Surrogate-model predictions

* corundum (Al2O3), Cu interstitial in the first coordination shell of W at a site normally held by Al: ML-HSE06 binding energy (positive if they attract) (between neutral defects) 2.65 eV
* 4H-SiC, Au on C's site next to Li on C's site: surrogate HSE06 (remark: shallow levels aren't counted) position of the -1/-2 level above the VBM 1.97 eV
* monoclinic HfO2, C on O's site next to K on Hf's site: ML-predicted HSE06 binding energy of the complex formed via C_O(+6) + K_Hf(-3) → C_O–K_Hf(+3) 4.85 eV
* HfZrO4 (Pc), complex of In on the Zr site and Lu at a Zr site, an ordered alloy: ML-estimated HSE06 binding energy of the -2 complex -0.14 eV
* β-Ga2O3, Mo_Ga substitution beside C on the Ga site: ML-HSE06 (remark: shallow levels aren't counted) transition level above valence band (+2/+1) 2.98 eV
* InGaZnO4 (P2/m), substitutional Li on the Zn sublattice next to Mg in place of one In atom, an ordered alloy: ML-HSE06 (remark: shallow levels aren't counted) energy of the +1/0 transition above the valence band top 0.29 eV
* monoclinic ZrO2, In on Zr's site next to Ta on Zr's site: ML-HSE06 (remark: shallow levels aren't counted) transition level above valence band (+2/+1) 0.28 eV
* Ag, F_i, fcc: ML-r2SCAN long-range migration barrier 0.32 eV
* bixbyite Sc2O3, Se_O-Zr_Sc pair: ML-estimated HSE06 (remark: shallow levels aren't counted) +1/-1 level, VBM-referenced 4.97 eV
* diamond, interstitial Na atom paired with a single F atom replacing C at nearest-neighbour distance: surrogate HSE06 (remark: shallow levels aren't counted) position of the +3/+2 level above the VBM 0.25 eV
* bixbyite In2O3, Be_In-Mg_In complex: ML-HSE06 complex binding energy for total charge +2 0.83 eV
* β-Si3N4, nearest-neighbor pair of a vacancy on the N site and substitutional In on the Si sublattice: estimated HSE06 binding energy (positive if they attract) (In_Si(-1) + v_N(-2) → In_Si–v_N(-3)) 0.16 eV
* wurtzite GaN (P63mc), Y at a Ga site beside a Be atom occupying a Ga site: ML-HSE06 defect-pair binding energy for Be_Ga(0) + Y_Ga(0) → Be_Ga–Y_Ga(0) 0.36 eV
* wurtzite AlN, +3 state of the Ta interstitial: ML-r2SCAN migration barrier 1.78 eV
* germanium, Sb at a Ge site next to Zr at a Ge site: ML-HSE06 binding energy of the complex formed via Sb_Ge(+1) + Zr_Ge(0) → Sb_Ge–Zr_Ge(+1) 0.15 eV
* silicon, nearest-neighbor pair of Pd replacing a Si atom and an I atom occupying a Si site: estimated HSE06 (remark: shallow levels aren't counted) transition level below conduction band (+3/+2) 1.12 eV
* zinc-blende AlAs, Cl-on-As substitution with one Si atom in place of a host As atom as its nearest neighbour: ML-estimated HSE06 binding energy (positive if they attract) (between neutral defects) 1.89 eV
* TiC (Fm-3m), vacancy-assisted Hf on C sites (with V_C), rock-salt: estimated r2SCAN hopping barrier for long-range diffusion 5.25 eV
* ZnSe (F-43m), Ge on the Zn site paired with a Zn vacancy in charge state 0, zinc-blende: ML-estimated r2SCAN long-range migration barrier 1.76 eV
* wurtzite ZnO (P63mc), Ga substituting for Zn next to a Hf atom occupying a Zn site: ML-estimated HSE06 stabilization energy of the pair in Ga_Zn(+1) + Hf_Zn(+2) → Ga_Zn–Hf_Zn(+3) -0.87 eV
* tetragonal SrTiO3, complex of Si replacing a Ti atom and a vacant Ti site: ML-HSE06 (remark: shallow levels aren't counted) thermodynamic charge transition level (0/-4) from the valence band 1.24 eV
* α-quartz SiO2 (P3221), I_O substitutional defect with the Sn-on-Si substitution as its nearest neighbour: estimated HSE06 binding energy (positive if they attract) (between neutral defects) 1.93 eV
* ZnTe (F-43m), Zr(Zn) diffusing via V(Zn) [0], zinc-blende: surrogate HSE06 long-range migration barrier 1.52 eV
* zinc-blende InP (F-43m), nearest-neighbour configuration of a single Y atom replacing In and F substituting for P: ML-estimated HSE06 (remark: shallow levels aren't counted) thermodynamic +1/0 level above the valence band 0.93 eV